Estimated by a model fitted to DFT

CaF₂ (space group Fm-3m, #225), Crᵢ diffusion, fluorite-type, q = 0 by ML-estimated r²SCAN => migration barrier 0.92 eV
ZnTe (space group F-43m, #216), diffusion of the Si_Te-V_Te complex, zinc-blende, q = 0 by ML-r²SCAN => migration barrier 1.62 eV
GaSb (space group F-43m), Zr migration by the interstitial mechanism, zinc-blende, charge +2 by surrogate r²SCAN => migration barrier 1.58 eV
In₂O₃ (space group Ia-3, #206), Moᵢ diffusion, bixbyite, q = +2 by estimated r²SCAN => migration barrier 1.53 eV
GaN (space group P63mc), S migration by the interstitial mechanism, wurtzite, charge -2 by ML-predicted r²SCAN => migration barrier 1.5 eV
TiO₂ (space group I4₁/amd, #141), Wᵢ diffusion, anatase, q = +2 by surrogate r²SCAN => migration barrier 1.73 eV
C (space group Fd-3m, #227), diffusion of the Ba_C-V_C complex, diamond-cubic, q = -4 by ML-estimated HSE06 => migration barrier 8.31 eV
GeO₂ (space group P4₂/mnm, #136), Feᵢ diffusion, rutile, q = +3 by surrogate HSE06 => migration barrier 0.72 eV
SnO (space group P4/nmm, #129), Cᵢ diffusion, tetragonal, q = 0 by ML-predicted r²SCAN => migration barrier 1.3 eV
BAs (space group F-43m, #216), diffusion of the Ta_B-V_B complex, zinc-blende, q = -2 by ML-estimated r²SCAN => migration barrier 3.43 eV
MgO (space group Fm-3m, #225), diffusion of the Cu_Mg-V_Mg complex, rock-salt, q = -3 by ML-r²SCAN => migration barrier 1.85 eV
HfSiO₄ (space group I4₁/amd, #141), diffusion of the Ga_O-V_O complex, zircon-type, q = -1 by ML-estimated r²SCAN => migration barrier 3.54 eV